Estimated by a model fitted to DFT

Within estimated HSE06, Luᵢ diffusion in cubic GaP (No. 216) (zinc-blende, q=+1) is found to have a migration barrier of 1.54 eV.

Within estimated HSE06, the Li–P complex (Li_Si–P_Si) in diamond cubic Si (No. 227) is found to have a binding energy (positive if they attract) (between neutral defects) of 1.99 eV.

Within estimated HSE06, Mn on Ga's site next to Zn on Ga's site in wurtzite GaN (P63mc) (remark: shallow levels aren't counted) is found to have a transition level above valence band (0/-1) of 1.33 eV.

The Cu–K complex (Cu_Hf–K_Hf) in m-HfO₂ was studied in ML-predicted HSE06, where its binding energy (positive if they attract) (Cu_Hf(-1) + K_Hf(-1) → Cu_Hf–K_Hf(-2)) equals 1.65 eV.